A fitted model's guesses for materials that may not exist (not first-principles results):

Calculations on amorphous Mg–B–O (25.7 at.% Mg, 19.4 at.% B and 54.9 at.% O) with ML-r2SCAN+rVV10 (remark: a learned potential made the glass) yield a formation energy of -2.80 eV/atom.
With ML-r²SCAN, we obtain for a Ca2BeP2(001) slab (Cmc21) (from the bulk band edges) an ionization energy of 3.07 eV.
With ML-r2SCAN+rVV10, we obtain for amorphous Ta54Ni30Al16 oxide (remark: a learned potential made the glass) a Young's modulus of 102 GPa.
With ML-r²SCAN, we obtain for Zn in dilute solid solution in Al (Im-3m) a heat of solution from its element of 0.22 eV.
With ML-r²SCAN, we obtain for a neutral Zn vacancy in ZnP2 (P43212) (Zn-rich) a defect formation energy of 3.34 eV.
Calculations on Ca2SnSiO4Cl2 (C2/c) with ML-r2SCAN+rVV10 yield a bulk modulus of 51.3 GPa.
Calculations on amorphous Si–Ca–Ga–O (31.16 at.% Si, 2.4 at.% Ca, 0.68 at.% Ga and 65.75 at.% O) with ML-r2SCAN+rVV10 (remark: a learned potential made the glass) yield a density of 2.32 g/cm³.
With ML-r²SCAN, we obtain for La3Pt2S7 (I4/mmm) an estimated band gap of 0.00 eV.